Approximate values from a learned model for real and hypothetical materials

Calculations on MgSe2(110) covered by VB(111) with ML-r²SCAN+rVV10 with HSE06 band edges (remark: this method failed a lab check) yield a hole barrier of 1.4 eV.
Calculations on P-6m2 MoP(10-11) on Pm-3m ScF3(110) with ML-r²SCAN+rVV10 with HSE06 band edges (remark: this method failed a lab check) yield a hole barrier of 6.5 eV.
With ML-r²SCAN+rVV10 with HSE06 band edges, we obtain for Pm-3m AuZn(100) on F-43m SiGe(110) (remark: this method failed a lab check) a hole barrier of 0.1 eV.
Calculations on P63/mmc La(0001) on Pnma MoO3(100) with ML-r²SCAN+rVV10 with HSE06 band edges (remark: this method failed a lab check) yield a hole barrier of 3.1 eV.
Calculations on Si(110) covered by ScGe2(010) with ML-r²SCAN+rVV10 with HSE06 band edges (remark: this method failed a lab check) yield a hole barrier of 0.6 eV.
Calculations on RbPrSe2(0001) covered by Al(111) with ML-r²SCAN+rVV10 with HSE06 band edges (remark: this method failed a lab check; 4f levels left out) yield a hole barrier of 0.1 eV.
Calculations on GeAsSe(001) covered by Ti3AlC2(0001) with ML-r²SCAN+rVV10 with HSE06 band edges (remark: this method failed a lab check) yield a hole barrier of 1.0 eV.
With ML-r²SCAN+rVV10 with HSE06 band edges, we obtain for Pm-3m ScPt3(100) on F-43m BN(110) (remark: this method failed a lab check) a hole barrier of 2.6 eV.
Calculations on BeO(11-20) covered by Hf(0001) with ML-r²SCAN+rVV10 with HSE06 band edges (remark: this method failed a lab check) yield a hole barrier of 5.3 eV.
Calculations on rhombohedral Ga2O3(0001) covered by Zn(0001) with ML-r²SCAN+rVV10 with HSE06 band edges (remark: this method failed a lab check) yield a hole barrier of 3.5 eV.
With ML-r²SCAN+rVV10 with HSE06 band edges, we obtain for P63/mmc Ru(0001) on Cmcm Sr2Ta2O7(010) (remark: this method failed a lab check) a hole barrier of 4.2 eV.
With ML-r²SCAN+rVV10 with HSE06 band edges, we obtain for KMgF3(100) covered by Ir(111) (remark: this method failed a lab check) a hole barrier of 4.6 eV.
Calculations on cubic ZrO2(111) covered by Na(110) with ML-r²SCAN+rVV10 with HSE06 band edges (remark: this method failed a lab check) yield a hole barrier of 4.6 eV.
Calculations on CaF2(110) covered by MgPd(110) with ML-r²SCAN+rVV10 with HSE06 band edges (remark: this method failed a lab check) yield a hole barrier of 6.9 eV.
With ML-r²SCAN+rVV10 with HSE06 band edges, we obtain for P4/mmm TiAlN2(001) [rock salt (100)] on R-3m KDyS2(10-11) (remark: this method failed a lab check; 4f levels left out) a hole barrier of 3.0 eV.
Calculations on c-BN(110) covered by IrO2(100) with ML-r²SCAN+rVV10 with HSE06 band edges (remark: this method failed a lab check) yield a hole barrier of 1.7 eV.
With ML-r²SCAN+rVV10 with HSE06 band edges, we obtain for trigonal La2O3(0001) covered by Pt(111) (remark: this method failed a lab check) a hole barrier of 2.2 eV.
Calculations on SrCeN2(10-14) covered by Co2Si(100) with ML-r²SCAN+rVV10 with HSE06 band edges (remark: this method failed a lab check) yield a hole barrier of 1.6 eV.
With ML-r²SCAN+rVV10 with HSE06 band edges, we obtain for Im-3m Ta(110) on F-43m InP(110), fit 4 (remark: this method failed a lab check) a hole barrier of 1.2 eV.
With ML-r²SCAN+rVV10 with HSE06 band edges, we obtain for MgAl2O4(110) covered by V3Si(100) (remark: this method failed a lab check) a hole barrier of 4.5 eV.
Calculations on P-6m2 WN(10-10) on R-3c NaNO3(11-20) with ML-r²SCAN+rVV10 with HSE06 band edges (remark: this method failed a lab check) yield a hole barrier of 3.8 eV.
With ML-r²SCAN+rVV10 with HSE06 band edges, we obtain for P21/c Co2Al9(001) on Ia-3 Lu2O3(110) (remark: this method failed a lab check) a hole barrier of 4.3 eV.
With ML-r²SCAN+rVV10 with HSE06 band edges, we obtain for cubic CdSe(100) covered by NbSe2(0001) (remark: this method failed a lab check) a hole barrier of 0.3 eV.
With ML-r²SCAN+rVV10 with HSE06 band edges, we obtain for PbS(100) covered by ScSi(111) (remark: this method failed a lab check) a hole barrier of 0.7 eV.
With ML-r²SCAN+rVV10 with HSE06 band edges, we obtain for BeSiN2(010) covered by YPd3(110) (remark: this method failed a lab check) a hole barrier of 2.7 eV.
With ML-r²SCAN+rVV10 with HSE06 band edges, we obtain for Im-3m Fe(111) on Fm-3m PbTe(111), fit 2 (remark: this method failed a lab check) a hole barrier of 0.9 eV.
With ML-r²SCAN+rVV10 with HSE06 band edges, we obtain for monoclinic HfO2(11-1) covered by NdHg(110) (remark: this method failed a lab check; 4f levels left out) a hole barrier of 4.6 eV.
With ML-r²SCAN+rVV10 with HSE06 band edges, we obtain for Pbam Ru5Si3(110) on Pnnm Bi2O2S(021) (remark: this method failed a lab check) a hole barrier of 1.7 eV.
With ML-r²SCAN+rVV10 with HSE06 band edges, we obtain for P63/mmc Ru(10-10) on F-43m ScPdSb(100) (remark: this method failed a lab check) a hole barrier of -0.1 eV.
With ML-r²SCAN+rVV10 with HSE06 band edges, we obtain for PbO(100) covered by TaB2(0001) (remark: this method failed a lab check) a hole barrier of 2.2 eV.
Calculations on Fm-3m Ag(111) on Pbcn Rh2O3(100) with ML-r²SCAN+rVV10 with HSE06 band edges (remark: this method failed a lab check) yield a hole barrier of 1.3 eV.
With ML-r²SCAN+rVV10 with HSE06 band edges, we obtain for SiGe(110) covered by TmTl(110) (remark: this method failed a lab check; 4f levels left out) a hole barrier of 0.3 eV.